| Compound | Functional | Remark | Threshold shift [V] |
|---|---|---|---|
| amorphous SiO2/HfO2 gate stack with 75% Pr–25% Ti oxide dipole layer | ML-r²SCAN | a learned potential made the glass; this method failed a lab check; the HfO2 is largely crystalline | -0.460 |
| amorphous SiO2/HfO2 with an oxide layer of 75% Sr and 25% Ag | ML-r²SCAN | a learned potential made the glass; this method failed a lab check; the HfO2 is largely crystalline | -1.247 |
| amorphous SiO2/HfO2 gate stack with 75% Lu–25% Ra oxide dipole layer | ML-r²SCAN | a learned potential made the glass; this method failed a lab check; the HfO2 is largely crystalline | -0.492 |
| amorphous SiO2/HfO2 gate stack with 50% Na–50% La oxide dipole layer | ML-r²SCAN | a learned potential made the glass; this method failed a lab check; the HfO2 is largely crystalline | -1.192 |
| amorphous SiO2/HfO2 gate stack with 75% Al–25% P oxide dipole layer | ML-r²SCAN | a learned potential made the glass; this method failed a lab check; the HfO2 is largely crystalline | 0.055 |
| amorphous SiO2/HfO2 gate stack with 75% Sc–25% Ba oxide dipole layer | ML-r²SCAN | a learned potential made the glass; this method failed a lab check; the HfO2 is largely crystalline | -0.560 |
| amorphous SiO2/HfO2 with an oxide layer of 75% Ge and 25% Sn | ML-r²SCAN | a learned potential made the glass; this method failed a lab check; the HfO2 is largely crystalline | -0.081 |
| amorphous SiO2/HfO2 with an oxide layer of 75% Ho and 25% Ta | ML-r²SCAN | a learned potential made the glass; this method failed a lab check; the HfO2 is largely crystalline | -0.235 |
| amorphous SiO2/HfO2 with an oxide layer of 50% Th and 50% Sc | ML-r²SCAN | a learned potential made the glass; this method failed a lab check; the HfO2 is largely crystalline | -0.263 |
| amorphous SiO2/HfO2 gate stack with 75% Dy–25% Sm oxide dipole layer | ML-r²SCAN | a learned potential made the glass; this method failed a lab check; the HfO2 is largely crystalline | -0.415 |
| amorphous SiO2/HfO2 with an oxide layer of 75% Na and 25% Lu | ML-r²SCAN | a learned potential made the glass; this method failed a lab check; the HfO2 is largely crystalline | -1.337 |
| amorphous SiO2/HfO2 gate stack with 75% Tb–25% Ti oxide dipole layer | ML-r²SCAN | a learned potential made the glass; this method failed a lab check; the HfO2 is largely crystalline | -0.299 |
| amorphous SiO2/HfO2 gate stack with 50% Ce–50% P oxide dipole layer | ML-r²SCAN | a learned potential made the glass; this method failed a lab check; the HfO2 is largely crystalline | -0.584 |
| amorphous SiO2/HfO2 gate stack with 75% Ta–25% Pa oxide dipole layer | ML-r²SCAN | a learned potential made the glass; this method failed a lab check; the HfO2 is largely crystalline | -0.211 |
| amorphous SiO2/HfO2 gate stack with 50% Al–50% Gd oxide dipole layer | ML-r²SCAN | a learned potential made the glass; this method failed a lab check; the HfO2 is largely crystalline | -0.207 |
| amorphous SiO2/HfO2 gate stack with 75% Al–25% Ra oxide dipole layer | ML-r²SCAN | a learned potential made the glass; this method failed a lab check; the HfO2 is largely crystalline | -0.332 |